Estimated by a model fitted to DFT

Ag migration by the interstitial mechanism in GaN (space group P63mc) (wurtzite, charge +1) was studied in estimated HSE06, where its migration barrier equals 0.83 eV. Interstitial C immediately neighbouring S substituting for O in α-quartz SiO2 (space group P3221) was studied in ML-HSE06, where its binding energy (positive if they attract) (S_O(0) + C_i(+2) → S_O–C_i(+2)) equals 1.25 eV.